Output of a DFT surrogate for known or invented materials.

We ran ML-r2SCAN+rVV10 on amorphous Al54Ti24W22 oxide (remark: a learned potential made the glass) and found that its modulus of elasticity is 101 GPa.
We ran ML-r2SCAN+rVV10 on a-NbInGeOx (Nb:In:Ge = 48:34:18) (remark: a learned potential made the glass) and found that its modulus of elasticity is 81 GPa.
When a-Al-Si-O-N (cation ratio Al:Si = 53:47, N/(N+O) = 0.34) is calculated with ML-r2SCAN+rVV10 (remark: a learned potential made the glass), the modulus of elasticity is 162 GPa.
When a-Al–P–Se (12 at.% Al, 14 at.% P and 74 at.% Se) is calculated with ML-r2SCAN+rVV10 (remark: a learned potential made the glass), the modulus of elasticity is 16 GPa.
When a-As–Te–Se (37 at.% As, 33 at.% Te and 30 at.% Se) is calculated with ML-r2SCAN+rVV10 (remark: a learned potential made the glass), the modulus of elasticity is 17 GPa.
We ran ML-r2SCAN+rVV10 on a-MgInGaAlOx (Mg:In:Ga:Al = 41:24:20:15) (remark: a learned potential made the glass) and found that its modulus of elasticity is 119 GPa.
We ran ML-r2SCAN+rVV10 on amorphous Ga49S51 (remark: a learned potential made the glass) and found that its modulus of elasticity is 53 GPa.
We ran ML-r2SCAN on Fe–Sb–B metallic glass (85 at.% Fe, 10 at.% Sb and 5 at.% B) (remark: a learned potential made the glass; the modulus is about 15% above a fully relaxed glass's) and found that its modulus of elasticity is 121 GPa.
When a-TiSiNbYOx (Ti:Si:Nb:Y = 54:25:13:8) is calculated with ML-r2SCAN+rVV10 (remark: a learned potential made the glass), the modulus of elasticity is 95 GPa.
We ran ML-r2SCAN+rVV10 on amorphous Sn24Te54Se22 (remark: a learned potential made the glass) and found that its modulus of elasticity is 21 GPa.
When amorphous Ta37Bi32La16Ti15 oxide is calculated with ML-r2SCAN+rVV10 (remark: a learned potential made the glass), the modulus of elasticity is 75 GPa.
We ran ML-r2SCAN+rVV10 on a-BaGaZrOx (Ba:Ga:Zr = 55:28:17) (remark: a learned potential made the glass) and found that its modulus of elasticity is 55 GPa.
We ran ML-r2SCAN+rVV10 on a-Ti–In–Se (62 at.% Ti, 9 at.% In and 29 at.% Se) (remark: a learned potential made the glass) and found that its modulus of elasticity is 93 GPa.
We ran ML-r2SCAN+rVV10 on a-Sn–Ge–Sb–Se (21 at.% Sn, 35 at.% Ge, 8 at.% Sb and 36 at.% Se) (remark: a learned potential made the glass) and found that its modulus of elasticity is 36 GPa.
We ran ML-r2SCAN+rVV10 on amorphous Se51Ca32Ge17 oxide (remark: a learned potential made the glass) and found that its modulus of elasticity is 46 GPa.
We ran ML-r2SCAN+rVV10 on amorphous C65B35 at 2.106 g/cm³ (remark: a learned potential made the glass) and found that its modulus of elasticity is 238 GPa.
We ran ML-r2SCAN+rVV10 on a-Fe–Si–Te–Se (18 at.% Fe, 38 at.% Si, 23 at.% Te and 21 at.% Se) (remark: a learned potential made the glass) and found that its modulus of elasticity is 41 GPa.
When a-C:H (63 at.% H, 1.679 g/cc) is calculated with ML-r2SCAN+rVV10 (remark: a learned potential made the glass), the modulus of elasticity is 69 GPa.
When amorphous silicon potassium phosphorus oxide (K/(Si+K+P) = 0.14, P/(Si+K+P) = 0.06) is calculated with ML-r2SCAN+rVV10 (remark: a learned potential made the glass), the modulus of elasticity is 51 GPa.
We ran ML-r2SCAN+rVV10 on amorphous Nb76Ge14Zn10 oxide (remark: a learned potential made the glass) and found that its modulus of elasticity is 67 GPa.
We ran ML-r2SCAN+rVV10 on amorphous La81Al19 oxynitride with 40% N (remark: a learned potential made the glass) and found that its modulus of elasticity is 77 GPa.
We ran ML-r2SCAN+rVV10 on a-MgSiBOx (Mg:Si:B = 54:39:7) (remark: a learned potential made the glass) and found that its modulus of elasticity is 98 GPa.
We ran ML-r2SCAN+rVV10 on amorphous aluminum germanium titanium oxide (Ge/(Al+Ge+Ti) = 0.08, Ti/(Al+Ge+Ti) = 0.04) (remark: a learned potential made the glass) and found that its modulus of elasticity is 156 GPa.
We ran ML-r2SCAN+rVV10 on amorphous bismuth niobium zirconium oxide (Nb/(Bi+Nb+Zr) = 0.15, Zr/(Bi+Nb+Zr) = 0.04) (remark: a learned potential made the glass) and found that its modulus of elasticity is 49 GPa.